Compound  Symmetry  System  Theory  Remark  Result
orthorhombic In₂Ag₂Ir₅Au₉  Amm2  -  ML-r²SCAN  -  reflectance (450 nm) 54.4 %
triclinic In₈Ga₃SbAs₉P  P-1  -  ML-r2SCAN shifted to the HSE06 gap  -  birefringence at long wavelengths 0.049
tetragonal Y₂Ir₅Ga₂Bi  P4/mbm  -  ML-r²SCAN  -  resistivity times mean free path along worst axis 56 ×10⁻¹⁶ Ω m²
triclinic B₄H₁₄MnN₈Bi₆  P-1  -  ML-r2SCAN+rVV10 shifted to the HSE06 gap  -  refractive index at long wavelengths 2.46
Ba5Si2N6  C2/m  -  ML-r²SCAN  -  predicted least direct gap 1.64 eV
orthorhombic SrHfO₃(010) contacted by fcc Th(100)  -  -  ML-r2SCAN+rVV10 with HSE06 band edges  this method failed a lab check  hole barrier 4.65 eV
kagome CoSn(10-10) on top of hexagonal CrSb(0001)  -  -  ML-r2SCAN+rVV10  -  shortest distance across 2.46 Å
Ce5Zr3O16  C222  -  ML-r2SCAN+rVV10  -  elastic constant (C44) 56.0 GPa
FeAg2Ir  P4mm  -  ML-r²SCAN  -  least unscreened plasma energy over polarisations 4.36 eV
tetragonal BaIn₂P₂  I4/mmm  -  ML-r²SCAN  -  absorption of a small sphere in water (400 to 700 nm) 7.34 μm²/μm³
tetragonal Fe₂ZnSiTe₄  I-42m  Nd replacing Zn, under the most favorable growth conditions for the defect  ML-r2SCAN+rVV10 with HSE06 band edges  further charges may be stable  formation energy with Fermi level at valence band top (charge 0) 2.61 eV
rhombohedral SbAgF₆  R-3  -  ML-r2SCAN shifted to the HSE06 gap  -  onset of direct absorption at 1 per μm 4.10 eV